Estimates for ideal, clean interfaces

surrogate r2SCAN+rVV10 predicts that N-ended Ti<sub>3</sub>AlN(111) (antiperovskite type) with a Ni(001) overlayer (remark: this method has passed no lab check, and failed one on pairs that react) has a work of separation of 4.06 J/m². surrogate r2SCAN+rVV10 predicts that a film of NiO(100) (Fm-3m) on Ca<sub>4</sub>Sb<sub>2</sub>O(001) (I4/mmm) has a work of separation of 0.83 J/m². surrogate r2SCAN+rVV10 gives Fm-3m Fe3Al(110) on C2/m Pt3Si(10-1) a work of separation of 4.01 J/m². surrogate r2SCAN+rVV10 gives I4/mcm Ta5Ge3(110) on Fm-3m Pt(111) a work of separation of 5.22 J/m². surrogate r2SCAN+rVV10 predicts that a film of Bi<sub>2</sub>S<sub>3</sub>(100) (Pnma) on Ba<sub>3</sub>As<sub>2</sub>O<sub>8</sub>(01-12) (R-3m) has a work of separation of 0.54 J/m². surrogate r2SCAN+rVV10 predicts that a film of RbAlF<sub>4</sub>(001) (P4/mbm) on Ba<sub>2</sub>NF(10-14) (R-3m) has a work of separation of 0.22 J/m². surrogate r2SCAN+rVV10 predicts that a film of TiN(100) (Fm-3m) on V<sub>2</sub>GaC(0001) (P6<sub>3</sub>/mmc) has a work of separation of 3.12 J/m². surrogate r2SCAN+rVV10 predicts that Fm-3m Rb2O(111) on F-43m GaAs(111)A has a work of separation of 0.46 J/m². surrogate r2SCAN+rVV10 predicts that a film of NbN(100) (Fm-3m) on TaN(10-10) (P-6m2) has a work of separation of 2.08 J/m². surrogate r2SCAN+rVV10 predicts that a film of Bi<sub>2</sub>O<sub>2</sub>S(110) (Pnnm) on BP(111)A (F-43m) has a work of separation of 0.8 J/m². surrogate r2SCAN+rVV10 gives a film of YPt<sub>3</sub>(110) (Pm-3m) on CaSnO<sub>3</sub>(10-14) (R-3) (remark: this method failed a lab check: work of separation) a work of separation of 1.97 J/m². surrogate r2SCAN+rVV10 predicts that Pnma PdSi(111) on Pm-3m ZrRu(100) has a work of separation of 5.01 J/m².